# A fitted model's guesses for possibly hypothetical materials (not calculations)

Q: What does ML-r²SCAN+rVV10 with HSE06 band edges give for a film of cubic KBr (100) on cubic SiGe (110)?
A: The hole barrier from the film into the substrate is -2.6 eV.

Task: estimate the ML-r²SCAN+rVV10 with HSE06 band edges result for a film of orthorhombic InVO4 (010) on rhombohedral SrCN2 (11-20).
Answer: hole barrier from the film into the substrate -2.4 eV

Q: What does ML-r²SCAN+rVV10 with HSE06 band edges give for a film of cubic KCl (100) on cubic GaP (100)?
A: The hole barrier from the film into the substrate is -3.3 eV.

Task: estimate the ML-r²SCAN+rVV10 with HSE06 band edges result for P3121 AlPO4(0001) on R-3c Al2O3(0001), fit 2.
Answer: hole barrier from the film into the substrate -0.7 eV

Q: What does ML-r²SCAN+rVV10 with HSE06 band edges give for a film of rhombohedral Sr3P2O8 (01-12) on monoclinic SrBiO3 (10-1)?
A: The hole barrier from the film into the substrate is -2.2 eV.

Q: What does ML-r²SCAN+rVV10 with HSE06 band edges give for a film of trigonal Tm2O2S (0001) on cubic LiBr (100) (remark: 4f levels left out)?
A: The hole barrier from the film into the substrate is 0.7 eV.

Task: estimate the ML-r²SCAN+rVV10 with HSE06 band edges result for a film of monoclinic InNbO4 (110) on orthorhombic Bi2S3 (100).
Answer: hole barrier from the film into the substrate -1.8 eV

Q: What does ML-r²SCAN+rVV10 with HSE06 band edges give for a film of rhombohedral Ba3V2O8 (01-12) on tetragonal ZnGeAs2 (100)?
A: The hole barrier from the film into the substrate is -3.9 eV.

Q: What does ML-r²SCAN+rVV10 with HSE06 band edges give for Fm-3m SrS(100) on R-3m BaTiF6(01-12)?
A: The hole barrier from the film into the substrate is 5.1 eV.

Task: estimate the ML-r²SCAN+rVV10 with HSE06 band edges result for a film of cubic IrAs3 (100) on tetragonal Cs2HgO2 (001).
Answer: hole barrier from the film into the substrate 0.7 eV

Task: estimate the ML-r²SCAN+rVV10 with HSE06 band edges result for Fm-3m LiF(100) on C2/c Ta2O5(100).
Answer: hole barrier from the film into the substrate -2.1 eV

Task: estimate the ML-r²SCAN+rVV10 with HSE06 band edges result for a film of tetragonal BaTe2 (112) on tetragonal InGaAs2 (100) [zincblende (110)].
Answer: hole barrier from the film into the substrate 0.1 eV